Approximate values from a learned model.

According to ML-r2SCAN, La$_3$Mn$_{11}$SiNi$_9$As$_3$ (R3m) has a density of states at the Fermi level of 0.45 per eV per atom. According to ML-r2SCAN, La$_2$RuPtC (P4/mmm) has a ⟨ε$_2$^inter⟩ (800–2500 nm) of 22. At the ML-r2SCAN+U+rVV10 level, KInFe$_2$Cl$_8$ (C2/m) shows a predicted E$_g$^dir of 1.5 eV. According to ML-r2SCAN, Sr$_3$Au$_2$Ga$_2$ (Immm) has a real part of the relative permittivity at 633 nm of -7. At the ML-r2SCAN level, Y$_{20}$Hf$_3$ZrNi$_{16}$ (Cmmm) shows a density of states at the Fermi level of 0.8 per eV per atom. At the ML-r2SCAN level, Ti18Al3Ir2Rh (R3) shows a r.m.s. Fermi speed of 1.4 ×10⁵ m/s. At the ML-r2SCAN+rVV10 level, a tetragonal Ta$_2$Si(211)/tetragonal ZrSiSe(001) junction shows a shortest interatomic distance across the interface of 2.5 Å. At the ML-r2SCAN level, CaY3Ir (P21/m) shows a visible transmittance T$_{vis}$ at a film thickness of 10 nm of 36 %. According to ML-r2SCAN, C10H14GeN6O4 (C2/c) has an electron density-of-states effective mass of 7 mₑ. According to ML-r2SCAN, Ca$_2$Al$_3$Sn (Cm) has a formation enthalpy with spin-orbit coupling of -0.4 eV/atom. According to ML-r2SCAN, BaCaBSbO$_6$ (R3) has a strongest infrared line wavenumber of 1003 1/cm. According to ML-r2SCAN+rVV10, Au(111) deposited on MgTiO$_3$(10$\bar{1}$4) (remark: this method failed a lab check) has a contact angle θ of 117 °. At the ML-r2SCAN+rVV10 and r2SCAN level, Rb2In9As3PbS20 (C2/c) shows a hole polaron effective mass of 4 mₑ. According to ML-r2SCAN, Ca$_{10}$Hf$_2$V$_3$Si$_{15}$ (P4/mmm) has an imaginary part of the interband dielectric function at 1.25 eV of 19. According to ML-r2SCAN, Pb3Ga5 (Cmcm) has an imaginary part of the interband dielectric function at 2 eV of 35. According to ML-r2SCAN, HfVPt$_6$ (P4/mmm) has a net magnetization of 0.16 T. At the ML-r2SCAN+rVV10 level, Ta$_2$Se$_3$Te$_6$ (P$\bar{1}$) shows a splitting of the top two valence bands of 0.09 eV. At the ML-HSE06 level, BaScCuGe2Se5 (R3c) shows a magnetic moment per atom of 0.00 Bohr magnetons per atom. According to ML-r2SCAN+U+rVV10, K$_2$IrBr$_5$ (I4mm) has an effective mass of holes in the c direction of 3 mₑ. At the ML-r2SCAN+U shifted to the HSE06 gap level, Zn$_2$CrO$_5$ (Cmcm) shows an energy at which direct absorption first reaches 10 per micrometre of 3.2 eV. At the ML-r2SCAN+rVV10 level, Bi$_6$SnSe$_5$ (C2/m) shows an imaginary part of the interband dielectric function at 3 eV of 20. At the ML-r2SCAN level, BaSrCu$_5$Sn$_{12}$ (R$\bar{3}$m) shows a lowest principal unscreened plasma frequency of 3.5 eV. According to ML-r2SCAN, Zr5Al3 (Cmmm) has an optical absorption per unit volume of a small spherical particle in water between 400 and 700 nm of 13 μm²/μm³. At the ML-r2SCAN+U and HSE06 level, NiAl$_2$O$_4$ (I4$_1$/amd) shows an electronic zero-frequency reflectivity R(0) of 0.09.